Machine-learning estimates (not first-principles results):

## VNi₂Te₂ (2L)
ML-r2SCAN+rVV10 results
remark: this method failed a lab check
work of adhesion: 0.381 J/m2

## CsHg₅Cl₁₁ (2L)
ML-r2SCAN+rVV10 results
remark: this method failed a lab check
work of adhesion: 0.375 J/m2

## bilayer 1T-Bi2CS2
ML-r2SCAN+rVV10 results
remark: this method failed a lab check
work of adhesion: 0.342 J/m2

## bilayer VOCl3
ML-r2SCAN+rVV10 results
remark: this method failed a lab check
work of adhesion: 0.172 J/m2

## BeBi₂S₄ bilayer (space group No. 186)
ML-r2SCAN+rVV10 results
remark: this method failed a lab check
work of adhesion: 0.343 J/m2

## CaAs₂I₂ (2L)
ML-r2SCAN+rVV10 results
remark: this method failed a lab check
work of adhesion: 0.206 J/m2

## ThSSe (2L)
ML-r2SCAN+rVV10 results
remark: this method failed a lab check
work of adhesion: 0.351 J/m2

## NaTa₂S₄ (2L)
ML-r2SCAN+rVV10 results
remark: this method failed a lab check
work of adhesion: 0.377 J/m2

## PbAs₂Te₄ (2L)
ML-r2SCAN+rVV10 results
remark: this method failed a lab check
work of adhesion: 0.342 J/m2

## ZrI₂ (2L)
ML-r2SCAN+rVV10 results
remark: this method failed a lab check
work of adhesion: 0.250 J/m2

## bilayer AlSiSe3
ML-r2SCAN+rVV10 results
remark: this method failed a lab check
work of adhesion: 0.246 J/m2

## Zn(SH)₂ (2L)
ML-r2SCAN+rVV10 results
remark: this method failed a lab check
work of adhesion: 0.317 J/m2

## bilayer TaTe2
ML-r2SCAN+rVV10 results
remark: this method failed a lab check
work of adhesion: 0.413 J/m2

## Nb₃Se₂ (2L)
ML-r2SCAN+rVV10 results
remark: this method failed a lab check
work of adhesion: 0.483 J/m2

## bilayer VAsO4
ML-r2SCAN+rVV10 results
remark: this method failed a lab check
work of adhesion: 0.452 J/m2

## bilayer GeAsSe
ML-r2SCAN+rVV10 results
remark: this method failed a lab check
work of adhesion: 0.272 J/m2